Calculated results with some random noise added

| Formula | Space group | System | Theory | Result |
|---|---|---|---|---|
| β-Ga2O3 | C2/m | Al on Ga's site next to Be on Ga's site | approximate HSE06 | E_bind ((Al_Ga–Be_Ga) (q = -1) formed from Al_Ga (q = 0) + Be_Ga (q = -1), isolated defects minus complex) -0.01 eV |
| zinc blende gallium phosphide | F-43m, No. 216 | N–H complex (N_P–H_i) | approximate HSE06 | E_bind ((N_P–H_i) (q = +1) formed from N_P (q = 0) + H_i (q = +1), isolated defects minus complex) 1.21 eV |
| monoclinic zirconium dioxide | P21/c, No. 14 | oxygen divacancy (v_O–v_O) | approximate HSE06 | ε(4+/3+) − Ev 3.2 eV |
| monoclinic HfO2 | P21/c | Sn on Hf's site next to Y on Hf's site | approximate HSE06 | ε(0/−) − Ev 0.54 eV |